amorphous Al47La26Si15Mg12 oxide by an ML model of a learned potential → mass density (ρ) 3.93 g/cc
PbPdO₃ (No. 221) by ML-DFT (r2SCAN) → K0 181 GPa
MoIr₃ contact on CdS(10-10) by ML-DFT (r2SCAN) → specific interface energy γi 1.65 J/m^2
Sr₂Ca₂V₂O₉ (No. 1) by ML-DFT (r2SCAN) (remark: without LO-TO splitting) → highest-frequency Γ mode without LO–TO splitting 891 1/cm
La2Mg3Co2 (C2/m), (11-2) surface by an ML model of the study of adsorption in HSE06+D4 (starting from r2SCAN's structures) → ΔE_ads of H (HSE06-D4) -0.87 eV
NdNbO₄(010) [C2/c]/Nd₂O₂Te(102) [I4/mmm] junction by ML-r2SCAN+rVV10 (remark: this method failed a lab check) → interfacial work of separation 0.96 J/m^2
Zr₄In₂BN (No. 164), (0001) facet by ML-DFT (r2SCAN) → surface energy σ 1.72 J/m^2
Hg₆GeAs₃Se₁₄ (No. 227), (100) facet by ML-DFT (r2SCAN) → surface energy σ 0.18 J/m^2
YMn4Bi3O14 (P1) by ML-r2SCAN+U → predicted energy band gap 0.92 eV
K₃Ti₂AlO₆ (No. 193) by ML-r2SCAN+U → predicted energy band gap 1.05 eV
AgTaO₃/Sr₀.₅Ca₀.₅Hf₀.₅Sn₀.₅O₃ interface on La₀.₅Bi₀.₅In₀.₅Lu₀.₅O₃(001) by an ML model of a dielectric-dependent hybrid+SOC (remark: this method failed a lab check) → conduction band offset Ec(second layer) − Ec(first layer) 2.18 eV
a-Ta₀.₆₃Bi₀.₃₇Ox by ML-r2SCAN with HSE06's shift (remark: a learned potential made the glass; this method failed a lab check) → predicted Eg (Tauc) 4.16 eV
LaNi₃ contact on Si(100), with interfacial S by ML-DFT (r2SCAN) → specific interface energy γi -1.06 J/m^2
LiCrO₃F (No. 12) by ML-DFT (r2SCAN) → static dielectric constant 6.22
C₁₂H₁₆O₅ (No. 2), temperature: 300 by ML-DFT (r2SCAN) → isotropic average of the lattice thermal conductivity tensor at 300 K without isotopic disorder (phonon Boltzmann equation, r2SCAN meta-GGA) 1.35 W/mK
BeZrI₆ (No. 8) by ML-r2SCAN+rVV10 (remark: without LO-TO splitting) → highest-frequency Γ mode without LO–TO splitting 465 1/cm
amorphous tantalum silicon oxynitride (Ta₀.₇₁Si₀.₂₉O₁.₂₅₂N₀.₇₃₅) by an ML model of a learned potential → mass density (ρ) 6.09 g/cc
amorphous zinc tin indium oxide (Sn/(Zn+Sn+In) = 0.29, In/(Zn+Sn+In) = 0.14) by ML-r2SCAN+rVV10 (remark: a learned potential made the glass) → mass density (ρ) 6.22 g/cc
In₃BiAs₄ (No. 65), (221) facet by ML-r2SCAN+rVV10 → work function 4.48 eV
Fe₀.₈₇P₀.₀₇B₀.₀₆ metallic glass by ML-DFT (r2SCAN) (remark: a learned potential made the glass; the modulus is about 15% above a fully relaxed glass's) → modulus of elasticity 148 GPa
a-Zr₀.₆Ca₀.₄O₁.₆ gate dielectric on GaN by ML-r2SCAN with hybrid band edges (remark: a learned potential made the glass; this method failed a lab check) → electron injection barrier 1.67 eV
MoB₃As₅ (No. 156), (11-20) facet, from the bulk band edges by ML-hybrid DFT (HSE06) → ionization potential 4.95 eV
BaCdTe2 (P-4m2), interstitial Cd, in the growth that favours it most by ML-r2SCAN+rVV10 with HSE06 band edges (remark: further charges may be stable) → formation energy with the Fermi level at midgap 0.73 eV
RbNaTe (Pnma), interstitial Te by ML-DD-RSH-CAM (remark: further charges may be stable) → (+1/0) charge transition level above the VBM 0.82 eV
CdMn(AlO₃)₂ (No. 148) by ML-hybrid DFT (HSE06) → electronic dielectric constant 4.22
amorphous Sb69Sr12Ge11Al8 oxide by ML-r2SCAN+rVV10 (remark: a learned potential made the glass) → formation energy relative to the pure elements -1.79 eV atom⁻¹
amorphous SiO₂–HfO₂ dielectric stack whose hafnium oxide interlayer contains 10.9×10¹⁴ cations per square centimetre by ML-DFT (r2SCAN) (remark: a learned potential made the glass; this method failed a lab check; the HfO2 is largely crystalline) → change in threshold voltage -0.171 V
Cs₃AsS₃ (No. 198), (100) facet by ML-r2SCAN+rVV10 → ionization potential 3.61 eV
Mn₄Fe₅ (No. 11) by ML-DFT (r2SCAN) → K0 112 GPa
a-Hf₀.₆In₀.₄O₁.₈ gate dielectric on 4H-SiC by ML-r2SCAN with hybrid band edges (remark: a learned potential made the glass; this method failed a lab check) → electron injection barrier -0.71 eV
Nb₂VTe₄Se₂ (No. 156) by ML-r2SCAN+rVV10 → K0 35.8 GPa
amorphous Hf63Si31Lu6 oxide by ML-r2SCAN+rVV10 (remark: a learned potential made the glass) → modulus of elasticity 114 GPa